Machine-learning estimates, not calculations

With estimated HSE06, we obtain for Y occupying one Al site and a single Cl interstitial on neighbouring sites in wurtzite AlN (remark: shallow levels aren't counted) an energy of the +1/0 transition above the valence band top of 3.08 eV.
With estimated HSE06, we obtain for P at a site normally held by O directly beside the Cl interstitial in HfSiO4 (I41/amd) (remark: shallow levels aren't counted) a ε(0/-2) referenced to the valence band edge of 4.6 eV.
Calculations on Ca on Zr's site next to Li on Zr's site in m-ZrO2 with surrogate HSE06 (remark: shallow levels aren't counted) yield a transition level above valence band (-1/-3) of 1.63 eV.
With ML-predicted HSE06, we obtain for substitutional Se on the O site next to Ga substituting for Al in α-Al2O3 (remark: shallow levels aren't counted) a +4/+3 thermodynamic level (from VBM) of 0.15 eV.
Calculations on a nearest-neighbor pair of an extra, interstitial copper atom and a lithium atom occupying a hafnium site in HfO2 (Pca21) with estimated HSE06 (remark: shallow levels aren't counted) yield a E(0/-1) − E_VBM of 1.46 eV.
Calculations on a nearest-neighbor pair of an extra, interstitial Cu atom and the Ce vacancy in ceria (CeO2) with estimated HSE06 (remark: shallow levels aren't counted) yield a transition level above valence band (-2/-3) of 2.71 eV.
With ML-HSE06, we obtain for a complex of scandium in place of one hafnium atom and a W_Hf substitution in HfZrO4 (Pc) (an ordered alloy) (remark: shallow levels aren't counted) a transition level above valence band (0/-1) of 3.66 eV.
Calculations on the H interstitial next to an interstitial Mn atom in anatase TiO2 with ML-predicted HSE06 (remark: shallow levels aren't counted) yield a transition level above valence band (+6/+5) of 1.2 eV.
With ML-predicted HSE, we obtain for a defect pair of vanadium at an interstitial site and oxygen at an interstitial site in 2H-tungsten(IV) selenide (remark: shallow levels aren't counted) a (+2/0) defect level above the top of the valence band of 0.55 eV.
With ML-estimated HSE06, we obtain for the nearest-neighbour configuration of the In-on-C substitution and a single Mg atom replacing C in C (Fd-3m) (remark: shallow levels aren't counted) a ε(0/-1) above the valence band maximum of 2.18 eV.
Calculations on a vacancy of W next to interstitial F in tungstenite (WS2) (P63/mmc) with surrogate HSE06 (remark: shallow levels aren't counted) yield a 0/-1 thermodynamic level (from VBM) of 0.06 eV.
With ML-predicted HSE06, we obtain for a nearest-neighbor pair of interstitial Cr and Se on the Sb site in zinc-blende GaSb (remark: shallow levels aren't counted) a E(+2/+1) − E_VBM of 0.11 eV.
With ML-estimated HSE06, we obtain for Ga occupying one Sn site in the first coordination shell of Mg substituting for Sn in rutile SnO2 (remark: shallow levels aren't counted) a transition level above valence band (0/-1) of 1.02 eV.
Calculations on a nearest-neighbor pair of an extra, interstitial Cu atom and Zn at a Si site in α-quartz SiO2 with ML-estimated HSE06 (remark: shallow levels aren't counted) yield a -1/-3 level relative to the VBM of 7.46 eV.
Calculations on the H_i-Li_i pair in silicon with surrogate HSE06 (remark: shallow levels aren't counted) yield a thermodynamic +2/0 level above the valence band of 0.09 eV.
With estimated HSE06, we obtain for a single O interstitial paired with Ga occupying one Mo site at nearest-neighbour distance in 2H-MoS2 (P63/mmc) (remark: shallow levels aren't counted) a position of the -2/-3 level above the VBM of 1.22 eV.
With surrogate HSE06, we obtain for C on In's site next to C on O's site in bixbyite In2O3 (remark: shallow levels aren't counted) an energy of the +4/+3 transition above the valence band top of 1.88 eV.
With estimated HSE06, we obtain for Re occupying one Zn site directly beside a single Li atom replacing Zn in zinc-blende ZnSe (remark: shallow levels aren't counted) a E(0/-1) − E_VBM of 2.08 eV.
With ML-HSE06, we obtain for the nearest-neighbour configuration of Na at a site normally held by Ga and the Fe-on-Ga substitution in β-Ga2O3 (remark: shallow levels aren't counted) a -1/-2 ionization level above the VBM of 1.76 eV.
Calculations on Hf on Zn's site next to interstitial Fe in zinc-blende ZnS (F-43m) with ML-estimated HSE06 (remark: shallow levels aren't counted) yield a (+3/+2) level measured from the valence band maximum of 1.11 eV.
Calculations on a nearest-neighbor pair of a Fe atom at an interstitial site and Mg at a Be site in wurtzite BeO with ML-HSE06 (remark: shallow levels aren't counted) yield a thermodynamic charge transition level (+1/0) from the valence band of 5.46 eV.
With ML-HSE06, we obtain for the Ti_Si-Ti_Si pair in 4H-SiC (remark: shallow levels aren't counted) a transition level above valence band (0/-1) of 2.85 eV.